Neural-network predictions (not simulated directly)

Compound  Symmetry  System  Functional  Surface energy [J/m2]
orthorhombic Tb2CdO4  #63  (110) surface plane  ML-r2SCAN  1.08